A fitted model's guesses (not calculations):

lithium hydroxide (001) grown on ScNiSb(110), coincidence cell 3 by ML-r2SCAN+rVV10 with HSE06 band edges → valence band offset ΔEv (positive if lower in the substrate) -4.75 eV
yttrium platinum antimonide (110) grown on copper tantalum sulfide (110) by ML-r2SCAN+rVV10 with HSE06 band edges → valence band offset ΔEv (positive if lower in the substrate) 1.87 eV
Cs₂Se₃(110) grown on Si₃Ge(112) [diamond structure (110)] by ML-r2SCAN+rVV10 with HSE06 band edges → valence band offset ΔEv (positive if lower in the substrate) -0.70 eV
sodium oxide (111) grown on strontium selenide (100) by ML-r2SCAN+rVV10 with HSE06 band edges → valence band offset ΔEv (positive if lower in the substrate) -0.55 eV
zinc aluminum telluride (100) grown on aluminum phosphide (110) by ML-r2SCAN+rVV10 with HSE06 band edges → valence band offset ΔEv (positive if lower in the substrate) 0.38 eV
calcium magnesium nitride (0001) grown on tin dioxide (100) by ML-r2SCAN+rVV10 with HSE06 band edges → valence band offset ΔEv (positive if lower in the substrate) 2.95 eV
P42/mnm SnO2(101) on P42/mnm GeO2(100) by ML-r2SCAN+rVV10 with HSE06 band edges → valence band offset ΔEv (positive if lower in the substrate) -0.07 eV
P-3m1 Rb2PtC2(10-10) on P21/m HfS3(001) by ML-r2SCAN+rVV10 with HSE06 band edges → valence band offset ΔEv (positive if lower in the substrate) 1.70 eV
C2/m SrBi2O4(100) on R-3c AlF3(0001) by ML-r2SCAN+rVV10 with HSE06 band edges → valence band offset ΔEv (positive if lower in the substrate) 6.55 eV
cubic carbon(110) grown on cadmium diphosphide (110), coincidence cell 3 by ML-r2SCAN+rVV10 with HSE06 band edges → valence band offset ΔEv (positive if lower in the substrate) -0.34 eV
calcium manganite (010) grown on magnesium sulfide (100) by ML-r2SCAN+rVV10 with HSE06 band edges → valence band offset ΔEv (positive if lower in the substrate) -1.31 eV
SrSi₆N₈(010) grown on Sb₂Te₂Se(0001) by ML-r2SCAN+rVV10 with HSE06 band edges → valence band offset ΔEv (positive if lower in the substrate) -1.91 eV
tungsten disulfide (0001) grown on calcium orthogermanate (010), coincidence cell 2 by ML-r2SCAN+rVV10 with HSE06 band edges → valence band offset ΔEv (positive if lower in the substrate) 1.39 eV
zinc aluminate (110) grown on magnesium silicide (110) by ML-r2SCAN+rVV10 with HSE06 band edges → valence band offset ΔEv (positive if lower in the substrate) -3.91 eV
disilicon dinitride oxide (010) grown on aluminum tetraoxycarbide (010) by ML-r2SCAN+rVV10 with HSE06 band edges → valence band offset ΔEv (positive if lower in the substrate) 0.27 eV
hafnium silicate (110) grown on yttrium oxyfluoride (0001) by ML-r2SCAN+rVV10 with HSE06 band edges → valence band offset ΔEv (positive if lower in the substrate) -0.85 eV